Estimates, from a fitted model

# ML-estimated volume per atom V₀ [Å³]; ML-estimated formation enthalpy [eV atom⁻¹]
In2Te15Cl2C8O, 29, 0.23
TlSr2YCu2S7, 22, -1.36
CaTeH2O5, 11.2, -1.76
In4.75Mn0.25Se5Br, 27, -0.65
VCuSe2, 18.0, -0.65
ErNb2Cu2Se2O4, 14.6, -2.02
Ba2EuRuS6, 24, -1.64
Cs2NaFeMo3O12, 17.8, -2.08